Estimates for ideal, clean interfaces

| crystal | functional | remark | result |
|---|---|---|---|
| Fd-3m MgCu2(110) on Pnma Ni2Si(100) | ML-estimated r2SCAN+rVV10 | - | work per unit area to separate the interface into two free surfaces 3.64 J/m² |
| Fm-3m Au(111) on R-3m Ca2PI(0001) | ML-estimated r2SCAN+rVV10 | this method failed a lab check: work of separation | work per unit area to separate the interface into two free surfaces 0.34 J/m² |
| W(110) [Im-3m]/La2Pd2O5(100) [P42/m] interface | ML-estimated r2SCAN+rVV10 | this method failed a lab check: work of separation | work per unit area to separate the interface into two free surfaces 1.61 J/m² |
| YZn(110) [Pm-3m]/TiSi(110) [Pnma] interface | ML-estimated r2SCAN+rVV10 | - | work per unit area to separate the interface into two free surfaces 2.69 J/m² |
| Ti(0001) in contact with BaO(110) (rock salt type) | ML-estimated r2SCAN+rVV10 | this method failed a lab check: a work of adhesion's change between two substrates | reversible work per unit area to separate the interface into two free surfaces 2.11 J/m² |
| Hf2Si(001) [I4/mcm]/Rh2P(111) [Fm-3m] interface | ML-estimated r2SCAN+rVV10 | - | work per unit area to separate the interface into two free surfaces 4.27 J/m² |
| Ca3PN(110) [Pm-3m]/GaN(100) [F-43m] interface | ML-estimated r2SCAN+rVV10 | - | work per unit area to separate the interface into two free surfaces 2.8 J/m² |
| Ta2Ni(110) [I4/mcm]/AlTaO4(010) [Pbcn] interface | ML-estimated r2SCAN+rVV10 | this method failed a lab check: work of separation | work per unit area to separate the interface into two free surfaces 2.58 J/m² |
| Cs(110) [Im-3m]/Mg(10-11) [P63/mmc] interface | ML-estimated r2SCAN+rVV10 | - | work per unit area to separate the interface into two free surfaces 0.5 J/m² |
| Ta5N6(0001) [P63/mcm]/NbGe2(0001) [P6222] interface | ML-estimated r2SCAN+rVV10 | - | work per unit area to separate the interface into two free surfaces 3.09 J/m² |
| Ti2O(0001) [P-3m1]/PbS(100) [Fm-3m] interface | ML-estimated r2SCAN+rVV10 | this method failed a lab check: work of separation | work per unit area to separate the interface into two free surfaces 3.2 J/m² |
| KF(100) [Fm-3m]/KNbO3(100) [Amm2] interface | ML-estimated r2SCAN+rVV10 | - | work per unit area to separate the interface into two free surfaces 0.3 J/m² |
| Mo(110) [Im-3m]/Co2MnSi(111) [Fm-3m] interface | ML-estimated r2SCAN+rVV10 | - | work per unit area to separate the interface into two free surfaces 4.82 J/m² |
| In(101) in contact with Sc-terminated ScB2(11−21) (aluminium diboride type) | ML-estimated r2SCAN+rVV10 | this method has passed no lab check, and failed one on pairs that react | reversible work per unit area to separate the interface into two free surfaces 1.8 J/m² |
| Mg(10-11) [P63/mmc]/Ta2Se(001) [P4/nmm] interface | ML-estimated r2SCAN+rVV10 | - | work per unit area to separate the interface into two free surfaces 0.59 J/m² |
| Fm-3m ZrN(100) on Pbcn BiVO4(010) | ML-estimated r2SCAN+rVV10 | this method failed a lab check: work of separation | work per unit area to separate the interface into two free surfaces 1.86 J/m² |